## Ti2Pt3 [Cmcm], Pt and Ti on each other's sites, charge: 0
ML-r2SCAN results
ΔE for site exchange of a nearby atom pair: 1.69 eV

## Mg3Sn [P-31m], Mg and Sn on each other's sites, charge: 0
ML-r2SCAN results
ΔE for site exchange of a nearby atom pair: 0.75 eV

## Nb3ScN6 [P6_322], pair of Nb_Sc and Sc_Nb antisite defects, charge: 0
ML-r2SCAN results
ΔE for site exchange of a nearby atom pair: 0.39 eV

## Pb2Nb5Te2 [I4/mmm], pair of Te_Pb and Pb_Te antisite defects, charge: 0
ML-r2SCAN results
ΔE for site exchange of a nearby atom pair: 0.52 eV

## VMg2O3 [Immm], Mg–V exchange defect, charge: 0
ML-r2SCAN+U results
ΔE for site exchange of a nearby atom pair: 0.08 eV

## yttrium oxyorthogermanate (Y2GeO5) [C2/c], pair of Ge_Y and Y_Ge antisite defects, charge: 0
ML-r2SCAN results
ΔE for site exchange of a nearby atom pair: 3.29 eV

## Y8Co2Cu4Si3Ag2 [P4mm], pair of Ag_Co and Co_Ag antisite defects, charge: 0
ML-r2SCAN results
ΔE for site exchange of a nearby atom pair: 0.19 eV

## GeMn2 [Cmcm], pair of Mn_Ge and Ge_Mn antisite defects, charge: 0
ML-r2SCAN results
ΔE for site exchange of a nearby atom pair: 1.68 eV